HgCdBr4 (Imm2) was studied in ML-r2SCAN, where its predicted minimum direct band gap equals 2.27 eV.
Cs3ZnH5 (I4/mcm) was studied in ML-HSE06, where its predicted minimum direct band gap equals 3.80 eV.
BiTl9Te6 (I4/m, no. 87) was studied in ML-r2SCAN+rVV10, where its predicted minimum direct band gap equals 0.70 eV.
Within ML-r2SCAN, Ba2KBrO6 (P2_1/c, no. 14) is found to have a predicted minimum direct band gap of 2.83 eV.